Crystal  Symmetry  Theory  Electron effective mass [electron masses]
Zn4MnTe5  P3m1, trigonal  ML-r²SCAN+rVV10, without spin-orbit coupling, over all directions  1.66
K2Al4O7  P-1, triclinic  ML-r2SCAN meta-GGA  0.46
K6Co2Ni5O11  I4mm, tetragonal  ML-r²SCAN+U  11.5
Ca2Al2O5  C2  ML-r2SCAN meta-GGA  0.49